Predictions of a model fitted to DFT for known or invented materials (not first-principles results):

With ML-r2SCAN, we obtain for a dilute Ti dopant in copper (P63/mmc, No. 194) a solution energy referenced to the solute's elemental chemical potential of 0.2 eV.
Calculations on the β-(In0.25Ga0.75)2O3/β-Al0.25In0.5Ga1.25O3 interface on β-Al0.25In0.25Ga1.5O3(010) with an ML model of a dielectric-dependent hybrid + spin-orbit coupling (remark: this method failed a lab check) yield a conduction band offset E_c(β-Al0.25In0.5Ga1.25O3) − E_c(β-In0.5Ga1.5O3) of 0.2 eV.
Calculations on cubic KBr(110) covered by CsCl-type NdHg(110) with ML-r2SCAN+rVV10 with HSE06 band edges (remark: this method failed a lab check; 4f levels left out) yield a Schottky barrier height for electrons of 1.0 eV.
With ML-r2SCAN, we obtain for HgNi9V6Mn5K3 (Cmmm, No. 65) a predicted E_g of 0.0 eV.
With ML-r2SCAN, we obtain for Sc6BiS4 (Cmcm) a bulk resistivity at room temperature of 118 μΩ-cm.
Calculations on InSe(0001) (P-6m2)/cubic Na2Se(111) with ML-r2SCAN+rVV10 with HSE06 band edges yield a valence band offset E_v(InSe) − E_v(Na2Se) of -0.7 eV.
Calculations on Ba3IrO6 (P63/mmc) with ML-r2SCAN yield a formation energy of -2.2 eV per atom.
Calculations on trigonal CaMg2Sb2(0001) on orthorhombic Bi2S3(100) with ML-r2SCAN+rVV10 (remark: this method failed a lab check) yield an interfacial work of separation of 0.5 J/m2.
With ML-r2SCAN, we obtain for amorphous Al2O3 with a largely disordered AlNi overlayer, with 4.5 interfacial O atoms per nm² (remark: a learned potential made the glass) an unrelaxed work of adhesion of 3.3 J/m2.
Calculations on migration of the Mg interstitial in Zn7MgTe8 (F-43m, No. 216) (ion charge: 2, path: the easiest) with ML-r2SCAN on a learned potential's paths yield a barrier height for migration of 0.6 eV.
Calculations on PaReSn (Cmcm) with ML-r2SCAN yield a bulk modulus of 146 GPa.
Calculations on Ta and Sc on each other's sites in ScTaP2 (P4/mmm) (charge: 0) with ML-r2SCAN yield an E_f (close antisite pair) of 0.1 eV.